InGaP (50% In)/AlAsSb (18.75% Sb) heterostructure, (001) orientation, at the in-plane lattice constant of GaAs by ML-HSE06+SOC (remark: this method failed a lab check) -> valence band offset ΔEv (positive if lower in AlAs0.8125Sb0.1875) -0.3 eV
GaAs/In0.5Ga0.5As on GaAs(001) by ML-HSE06+SOC (remark: this method failed a lab check) -> valence band offset ΔEv (positive if lower in In0.5Ga0.5As) -0.2 eV
AlGaN (50% Al)/In0.125Al0.375Ga0.5N heterostructure, (0001) orientation, at the in-plane lattice constant of GaN by ML-HSE06+SOC (remark: this method failed a lab check) -> valence band offset ΔEv (positive if lower in In0.125Al0.375Ga0.5N) -0.2 eV
InGaSb (18.75% In)/InGaSb (31.25% In) heterostructure, (001) orientation, at the in-plane lattice constant of InP by ML-HSE06+SOC (remark: this method failed a lab check) -> valence band offset ΔEv (positive if lower in In0.3125Ga0.6875Sb) 0.0 eV
In0.625Ga0.375As/In0.625Ga0.375As0.1875P0.8125 on InP(001) by ML-HSE06+SOC (remark: this method failed a lab check) -> valence band offset ΔEv (positive if lower in In0.625Ga0.375As0.1875P0.8125) 0.3 eV
Zn0.1875Mg0.8125S0.0625Se0.9375/ZnSe on GaSb(001) by ML-HSE06+SOC (remark: this method failed a lab check) -> valence band offset ΔEv (positive if lower in ZnSe) -0.8 eV
MgSe/ZnTe heterostructure, (110) orientation, at the in-plane lattice constant of CdTe by ML-HSE06+SOC (remark: this method failed a lab check) -> valence band offset ΔEv (positive if lower in ZnTe) -1.5 eV
InAlAs (43.75% In)/Al0.625Ga0.375As0.4375Sb0.5625 heterostructure, (110) orientation, at the in-plane lattice constant of GaAs by ML-HSE06+SOC (remark: this method failed a lab check) -> valence band offset ΔEv (positive if lower in Al0.625Ga0.375As0.4375Sb0.5625) -0.6 eV